CaTi2VCu2C2 [P4/mmm]
functional: ML-r2SCAN
net spin moment: 0.001 Bohr magnetons per atom

SbIn2Se4 [P4/nnc]
functional: ML-r2SCAN+rVV10
second-order elastic constant C33: 57 GPa